Estimated by a model fitted to DFT

ML-HSE06 run on zinc-blende ZnS, Al-on-Zn substitution in the first coordination shell of the Cd-on-Zn substitution finished: Fermi-level-dependent binding energy at the conduction band's bottom = 0.11 eV
ML-HSE06 run on monoclinic ZrO2, nearest-neighbour pair of W substituting for Zr and the H_i defect finished: binding energy of the complex formed via W_Zr(0) + H_i(+1) → W_Zr–H_i(+1) = 0.22 eV
ML-predicted HSE06 run on 3C-SiC [F-43m], Sn on the C site paired with a Cl interstitial finished: binding energy for all-neutral constituents = 0.39 eV
ML-HSE06 run on monoclinic HfO2, substitutional O on the Hf sublattice next to W in place of one Hf atom finished: energy lowering upon pairing, O_Hf(-2) + W_Hf(+1) → O_Hf–W_Hf(-1) = 1.31 eV
ML-predicted HSE06 run on θ-Al2O3 [C2/m], B substituting for Al directly beside substitutional Si on the Al site finished: pair binding energy (B_Al(+1) + Si_Al(+1) → B_Al–Si_Al(+2)) = -0.41 eV
ML-estimated HSE06 run on α-quartz SiO2 [P3221], interstitial O atom immediately neighbouring P substituting for O finished: binding energy of the pair in charge state 0 = 4.23 eV
estimated HSE06 run on AlAs [F-43m], interstitial Zr atoms, q = 0, zinc-blende finished: migration barrier = 1.87 eV
ML-predicted HSE06 run on wurtzite AlN [P63mc], Mn_Al substitution paired with a Sn atom occupying an Al site (remark: shallow levels aren't counted) finished: +2/+1 level, VBM-referenced = 0.8 eV
ML-HSE06 run on monoclinic Ga2O3, interstitial C next to interstitial Co finished: binding energy (positive if they attract) (C_i(0) + Co_i(+1) → C_i–Co_i(+1)) = 0.53 eV
ML-HSE06 run on zinc-blende GaAs, Ga replacing an As atom next to Sc on the Ga site finished: binding energy for Ga_As(+1) + Sc_Ga(0) → Ga_As–Sc_Ga(+1) = 0.32 eV
ML-predicted HSE06 run on Cu2O [Pn-3m], P_O-V_Cu pair finished: binding energy at E_F = the conduction band's bottom = -0.2 eV
ML-estimated HSE06 run on diamond cubic Si [Fd-3m], Cr_i defect and one Nb atom in place of a host Si atom on neighbouring sites finished: binding energy when E_F lies at the conduction band's bottom = 0.67 eV
ML-HSE06 run on bulk 2H-MoS2, Ca on Mo's site next to P on S's site (remark: shallow levels aren't counted) finished: transition level above valence band (0/-1) = 0.36 eV
estimated r²SCAN run on TaC [Fm-3m], vanadium migration by the vacancy mechanism, rock-salt, on C's site, paired with a vacancy of C finished: migration barrier = 4.27 eV
ML-HSE06 run on ceria (CeO2), extra, interstitial chromium atom beside iron on the cerium site finished: complex binding energy, Fe_Ce(0) + Cr_i(+4) → Fe_Ce–Cr_i(+4) = 1.02 eV
surrogate HSE06 run on hexagonal La2O3 [P-3m1], single Te atom replacing O next to a single Nb atom replacing La finished: energy released by the reaction Nb_La(+2) + Te_O(0) → Nb_La–Te_O(+2) = 1.15 eV